Neural-network predictions for possibly hypothetical materials (not first-principles results).

| Crystal | Theory | Remark | Electron barrier [eV] |
|---|---|---|---|
| SiGe with an amorphous Ta2S5 overlayer | ML-r²SCAN with hybrid band edges | a learned potential made the glass; this method failed a lab check | 0.95 |